Formula, Space group, Functional, Shear modulus [GPa]
Ni2SSe, No. 35, ML-r²SCAN, 21.2
BaS8SnTb2Th, No. 4, ML-r²SCAN, 28.6
Hg7Na, No. 225, ML-r²SCAN, 4.36
MgPt10SrZn8, No. 148, ML-r²SCAN, 54
Al3Au2Ni2, No. 12, ML-r²SCAN, 56
FrNbTe3, No. 44, ML-r2SCAN+rVV10, 9.5
Zr3TaBe2Au3, Cm, ML-r²SCAN, 69
Hf2N3Nb, No. 71, ML-r²SCAN, 159